Estimated by a model fitted to DFT

ML-estimated hybrid DFT (HSE06) run on 4H-carborundum, Ge_Si–Mg_C pair (remark: shallow levels aren't counted) finished: transition level above valence band (+3/+2) = 0.02 eV
ML-predicted hybrid DFT (HSE06) run on m-hafnium(IV) oxide, Cd_Hf–Si_Hf pair finished: binding energy (positive if they attract) (Fermi level at the host's own trapped hole's level) = 0.63 eV